# Values estimated by a neural network for materials that may not exist (not calculations)

ML-DFT (r2SCAN) predicts that a-Mg0.53Si0.47O0.75N0.48 (remark: a learned potential made the glass) has a formation energy of -2.16 eV/atom.

ML-r2SCAN+rVV10 predicts that the (Bi_In + In_Bi) defect complex in Ba2BiInO5 in Cmc2_1 (charge: 0) has an energy to exchange two nearby atoms of 0.61 eV.

ML-DFT (r2SCAN) gives CdZnTe2(110) with a ScRu overlayer an interface energy of -0.28 J/m².

ML-r2SCAN+rVV10 predicts that BaLa7SbAs5Te2 in Pmma has an energy of formation of -1.82 eV/atom.

ML-DFT (r2SCAN) gives Gd4Al3Sb8Br9 in Pmm2 an energy of formation of -1.19 eV/atom.

ML-DFT-LDA gives As4Te3 in P-4m2 a shear modulus of 15.9 GPa.

ML-DFT (r2SCAN) gives a neutral tellurium monovacancy (V_Te) in Nd9NiTe16Pd in Immm (Te-rich) a defect formation energy of 0.91 eV.

ML-DFT (r2SCAN) predicts that La4ZrPd5 in P4/mmm has a shear modulus of 21.6 GPa.

ML-DFT (r2SCAN) predicts that CaNdAlO4 in Pnma has a static permittivity of 11.5.

ML-DFT (r2SCAN) predicts that SmAgSi2 in Amm2 has a phonon-limited resistivity at 300 K of 32.3 μΩ cm.

ML-DFT (r2SCAN) predicts that the (100) surface of Cr4Ru2O in Fd-3m has a work function of 4.06 eV.

ML-HSE06 on a learned potential's paths predicts that vacancy-mediated palladium self-diffusion in PdTe2 in I4/mcm (ion charge: 2, path: the easiest) has a migration barrier of 1.10 eV.